Neural-network predictions (not calculations)

We ran ML-r2SCAN+rVV10 with HSE06 band edges on orthorhombic BaZnF4(010) grown on cubic CdTe(100), lattice match 2 and found that its valence band offset Ev(film) − Ev(substrate) is -4.35 eV.

When the AlAsP (P fraction 0.5)–InGaP (In fraction 0.1875) heterointerface on a (110) GaP substrate is calculated with ML-HSE06+SOC (remark: this method failed a lab check), the valence band offset Ev(first layer) − Ev(second layer) is -0.28 eV.

When NbMo3N [P4/nmm, tetragonal] is calculated with ML-r2SCAN, the estimated electronic band gap is 0.00 eV.

When LiCo2Rh [P-3m1, trigonal] is calculated with ML-r2SCAN, the estimated electronic band gap is 0.00 eV.

When La15Al8Ag6Te14 [P-3m1, trigonal] is calculated with ML-HSE06, the estimated electronic band gap is 0.00 eV.

When cubic Li2Se(110) deposited on fcc Cu(100) is calculated with ML-r2SCAN+rVV10 (remark: this method failed a lab check), the W_sep is 1.18 J/m².

When B on Si's site in RuSi [P213] is calculated with ML-HSE06 (remark: further charges may be stable), the acceptor ionization energy (0/-) is 0.02 eV.

When BaTiV2O8 [P4_32_12, tetragonal] is calculated with ML-r2SCAN+U and HSE06, the ε(0) is 16.6.

When LaSc(AlO3)2 [R-3, rhombohedral] is calculated with ML-HSE06, the estimated electronic band gap is 6.23 eV.

When the BiAl28Tl3O48(100) surface [P-1, triclinic] is calculated with ML-r2SCAN, the specific surface energy is 1.23 J/m².

We ran ML-r2SCAN on LuCl2 [C2/c] and found that its G is 14.0 GPa.

When the (11-2) surface of Al2WO5 [C2/m] is calculated with ML-r2SCAN, the ionization energy is 4.82 eV.

When the BaReAsO7(100) surface [P2_1, monoclinic] (from the bulk band edges) is calculated with ML-r2SCAN, the ionization energy is 8.20 eV.

When TiRe3Ru2B9 [P3m1, trigonal] is calculated with ML-r2SCAN, the G is 228 GPa.

When the Bi31RuO48(232) surface [P1, triclinic] is calculated with an ML model of the study of adsorption in HSE06 (starting from r2SCAN's structures), the HSE06 adsorption energy of F is -0.01 eV.

We ran ML-r2SCAN with HSE06 band edges on Y5Ge3 on SiGe(001) (remark: this method failed a lab check) and found that its n-SBH is 0.33 eV.

We ran ML-r2SCAN on Pt2CuSn [P4/mmm, tetragonal] and found that its room-temperature resistivity is 11.3 uOhm cm.

When a BaGe/InGaAs2(110) Schottky contact is calculated with ML-r2SCAN, the interfacial energy is -0.39 J/m².

When the (10-11) surface of MgTi5Pt6 [R32] is calculated with ML-RPBE, the E_ads(H) from RPBE is -0.54 eV.

When iron pyroborate [P-1, triclinic] is calculated with ML-r2SCAN+U and HSE06, the ε(0) is 8.3.

We ran ML-r2SCAN on the (10-10) surface of CeNi3 [P63/mmc] and found that its E_ads(O) from r2SCAN is -1.90 eV.

When Sc5PtGa4 [P4/mmm, tetragonal] is calculated with ML-r2SCAN, the G is 38.2 GPa.

We ran ML-r2SCAN on a crystalline Cr3Pt gate on a-Al2O3, interfacial oxygen 7 nm⁻² (remark: a learned potential made the glass; this method failed a lab check) and found that its effective work function (EWF) is 5.51 eV.

When InSb3O6 [C2, monoclinic] is calculated with ML-r2SCAN, the r2SCAN-calculated ε_inf is 4.68.